{"compound": "Bi(01-12)–ML h-BN interface", "method": "ML-r2SCAN+rVV10 with HSE06 band edges", "remark": "this method failed a lab check", "barrier height Φ_Bn [eV]": 2.9}